Tb2Os3Sn in P63/mmc
functional: ML-r2SCAN
shear modulus G: 52 GPa

Ta₂NbSi in P4₂/n
functional: ML-r2SCAN
shear modulus G: 95 GPa

BaLa₂O₄ in Cmcm
functional: ML-r2SCAN
shear modulus G: 36 GPa

Mg₃Ta₁₈Zn₃Ge₂Mo₂ in I23
functional: ML-r2SCAN
shear modulus G: 61 GPa

Mg₃AsCl₃ in Pnma
functional: ML-r2SCAN+rVV10
shear modulus G: 23 GPa

Mo₅Ge₃ in I4/mcm
functional: ML-r2SCAN+rVV10
shear modulus G: 109 GPa

Y₃ThBi₂Sb₁₈ in C2
functional: ML-r2SCAN+rVV10
shear modulus G: 26 GPa

Nd₃ScBi₅ in P6₃/mcm
functional: ML-r2SCAN+rVV10
shear modulus G: 29 GPa

Zr₃AgN in Pm3̄m
functional: ML-r2SCAN
shear modulus G: 83 GPa

Pt2CuGe in P4/mmm
functional: ML-r2SCAN
shear modulus G: 49 GPa

Li4Ca3Ge2N6 in C2/c
functional: ML-r2SCAN+rVV10
shear modulus G: 71 GPa

NiBGe₂ in Cmcm
functional: ML-r2SCAN
shear modulus G: 58 GPa